Estimated by a model fitted to DFT

crystal; space group; system; theory; remark; +2/+1 level relative to the VBM [eV]
4H-SiC; P63mc; In_Si-Pd_C pair; estimated HSE06; shallow levels aren't counted; 0.48